Within ML-r2SCAN meta-GGA, CaMoO6Sn (P42nm) is found to have a mean electron mass of 1.3 m_e.

Mg5AlSn4 (P4/mmm) was studied in ML-DFT (PBEsol), where its phonon-limited resistivity at 300 K equals 9 μΩ cm.

Within ML-r2SCAN meta-GGA, amorphous Cu62La32Si6 oxide (remark: a learned potential made the glass) is found to have a static dielectric constant of 17.

A neutral missing gold atom in monoclinic Au$_{3}$Pd$_{7}$In$_{2}$ (C2/m, monoclinic) (Au-rich) was studied in ML-r2SCAN meta-GGA, where its defect formation energy equals 1.0 eV.

an orthorhombic Bi$_{3}$Sc$_{4}$O(201) slab (Cmmm, orthorhombic) was studied in ML-r2SCAN meta-GGA, where its work function equals 3.7 eV.

trigonal Sc$_{2}$Cs$_{2}$Te$_{3}$S (P3m1, trigonal) was studied in ML-r2SCAN+rVV10, where its shear modulus equals 22 GPa.

Within ML-r2SCAN+rVV10, rocksaline MgMoN$_{2}$(10$\bar{1}$2)/rhombohedral RbLaSe$_{2}$(10$\bar{1}$4) (remark: this method failed a lab check) is found to have a work of separation of 1.0 J/m².

A dilute Sn impurity in rhombohedral Sb (R$\bar{3}$m, rhombohedral) was studied in ML-r2SCAN+rVV10, where its heat of solution from its element equals 0.1 eV.

Within ML-r2SCAN+rVV10 with HSE06 band edges, the monoclinic Ga$_{2}$O$_{3}$(100)/hexagonal BeO(11$\bar{2}$0) heterointerface is found to have a valence offset (film less substrate) of 0.2 eV.

Within ML-r2SCAN+rVV10, hexagonal Cr$_{2}$AlC(0001)/oP$_{10}$-CrB$_{4}$(001) (remark: this method failed a lab check) is found to have a work of separation of 5.6 J/m².

Within ML-r2SCAN meta-GGA, F in Ag at 500 K is found to have a free energy of segregation to grain boundaries of -0.6 eV.

Within ML-HSE06 hybrid DFT, Tl2U2S5 (Cmce) is found to have an electronic permittivity of 8.

triclinic Si$_{18}$H$_{16}$N$_{2}$O$_{6}$ (P$\bar{1}$, triclinic) was studied in ML-r2SCAN+rVV10, where its mean electron mass equals 1.7 m_e.

the Zn$_{0.875}$Cd$_{0.125}$Te/AlAs$_{0.125}$Sb$_{0.875}$ heterojunction, coherently strained to (001)-oriented GaSb was studied in ML-HSE06 + spin-orbit coupling (remark: this method failed a lab check), where its hole barrier from the first layer into the second equals -0.3 eV.

Within ML-r2SCAN meta-GGA, Al3Co on amorphous ZrO2 (remark: a learned potential made the glass; this method failed a lab check) is found to have an effective work function of 3.6 eV.

V2CrAg3Te3Se4 (P-1) was studied in ML-r2SCAN meta-GGA, where its estimated band gap equals 0.0 eV.